A fitted model's guesses for known or invented materials

With ML-DFT (r2SCAN), we obtain for Sr2CuAlO5 (Ima2) a plasma energy of 0.7 eV.
Calculations on a-(SiO2)0.5(MgO)0.36(SrO)0.14 with ML-hybrid DFT (HSE06) (remark: a learned potential made the glass) yield a predicted band gap (tail states included) of 5.4 eV.
With ML-DFT (r2SCAN), we obtain for a (1 0 0) slab of K5LiBr6 (C2/m) an IP of 6.2 eV.
Calculations on I4/mmm Ba2ZrS4(001) on Pbam PbZrO3(001), fit 2 with ML-r2SCAN+rVV10 with HSE06 band edges yield a VBO (Ba2ZrS4 − PbZrO3) of 0.9 eV.
Calculations on a (0 1 0) slab of wurtzite-kesterite Ag2ZnSiS4 with an ML model of the study of adsorption in HSE06 (starting from r2SCAN+rVV10's structures) yield an energy of oxygen adsorption with the Heyd–Scuseria–Ernzerhof (HSE06) functional of 2.1 eV.
With ML-hybrid DFT (HSE06), we obtain for an arsenic self-interstitial (As_i) in LaMg3As3 (I-4) (remark: further charges may be stable) an ε(+/0) − E_v of 0.7 eV.
With ML-DFT-PBEsol, we obtain for K3SrP (P4/nmm) an intrinsic resistivity at 300 K of 13 μΩ cm.
Calculations on a film of Si3Bi on HfSiO4 with ML-DFT (r2SCAN) (remark: a learned potential made the glass) yield a work of adhesion W_ad for rigid separation of 0.6 J m⁻².
With ML-DFT (r2SCAN), we obtain for a (0 1 0) slab of Gd2RhZn2 (C2/m) a vacuum work function of 3.4 eV.
Calculations on silicon on the calcium site (Si_Ca) in Ca2Si3O8 (C2/m) (in the growth that favours it most) with ML-r2SCAN with HSE06 band edges (remark: further charges may be stable) yield a defect formation energy E^f for a mid-gap Fermi level of 2.3 eV.
Calculations on Ag4(Se2O7)(SeO4) (P1) with ML-r2SCAN+rVV10 yield a predicted bandgap energy of 1.2 eV.
With ML-r2SCAN+rVV10, we obtain for LaY2NpBr4O4 (C2/m) an effective mass of electrons of 3 m_e.
Calculations on a-Si0.81Y0.19O1.03N0.58 with ML-r2SCAN with HSE06's shift (remark: a learned potential made the glass; this method failed a lab check) yield a predicted E_g (Tauc) of 5.0 eV.
With ML-r2SCAN with HSE06's shift, we obtain for amorphous Cr61Ti16Zr16Bi7 oxide (remark: a learned potential made the glass; this method failed a lab check) a predicted E_g (Tauc) of 3.8 eV.
With ML-r2SCAN with HSE06 band edges, we obtain for CdSe(10-10) with a RuB2 overlayer (remark: this method failed a lab check) a Schottky barrier height for electrons of -0.2 eV.
With ML-r2SCAN+rVV10, we obtain for a-(TiO2)0.818(Nb2O5)0.105(SiO2)0.077 (remark: a learned potential made the glass) a Young's modulus of 107 GPa.
With ML-r2SCAN+rVV10, we obtain for Sb(0001) in contact with PtSi(210) (remark: this method failed a lab check) a reversible work per unit area to separate the interface into two free surfaces of 1.0 J m⁻².
With ML-r2SCAN with HSE06's shift, we obtain for amorphous S21Te28Si20Se31 (remark: a learned potential made the glass; this method failed a lab check) a predicted E_g (Tauc) of 1.1 eV.
With ML-DFT (r2SCAN), we obtain for La2Re3CuGe4 (P-4m2) a plasma energy of 2.7 eV.
Calculations on a-Ag12Ge37Te23S28 (at.%) with ML-DFT (r2SCAN) (remark: a learned potential made the glass) yield a static dielectric constant ε_0 of 21.
Calculations on Ti(0001) on Al-ended Ti2AlN(0001) (211 MAX structure) with ML-r2SCAN+rVV10 (remark: this method failed a lab check) yield a reversible work per unit area to separate the interface into two free surfaces of 3.8 J m⁻².
With ML-r2SCAN with HSE06 band edges, we obtain for interstitial O in Ag2Mo2O7 (P-1) (remark: further charges may be stable) an ε(+/0) − E_v of 0.7 eV.
Calculations on a-Co92Si3N5 (at.%) with ML-DFT (r2SCAN) (remark: a learned potential made the glass; the modulus is about 15% above a fully relaxed glass's) yield a Young's modulus of 155 GPa.
With ML-r2SCAN+rVV10, we obtain for Ca3Y16In7Bi3Pt7 (P2_1) an elastic shear modulus of 35 GPa.
With ML-DFT (r2SCAN), we obtain for Cu2Fe2SSe3 (C2) a formation enthalpy of -0.4 eV per atom.
Calculations on SrIn2Ni2Pt (P6/mmm) with ML-DFT (r2SCAN) yield a predicted bandgap energy of 0.0 eV.
Calculations on an AlAs0.75P0.25/In0.3125Al0.6875As heterostructure, (001) orientation, at the in-plane lattice constant of In0.5625Ga0.4375P with ML-HSE06+SOC (remark: this method failed a lab check) yield a CBO (In0.3125Al0.6875As − AlAs0.75P0.25) of 0.3 eV.
Calculations on Pt(111) in contact with Nb2C(01−12) with ML-r2SCAN+rVV10 (remark: this method failed a lab check) yield a reversible work per unit area to separate the interface into two free surfaces of 4.6 J m⁻².
Calculations on V2Ti4O11 (P1) with ML-r2SCAN+U yield a compression modulus of 196 GPa.
Calculations on InGaP2(110) with a MoN overlayer with ML-r2SCAN with HSE06 band edges (remark: this method failed a lab check) yield a Schottky barrier height for electrons of 0.8 eV.
Calculations on Pd3Au5Ge (C2/m) with ML-DFT (r2SCAN) yield an intrinsic resistivity at 300 K of 13 μΩ cm.
Calculations on BL MnIrSe4 with ML-r2SCAN+rVV10 (remark: this method failed a lab check) yield an energy per unit area required to separate the layers of 0.41 J m⁻².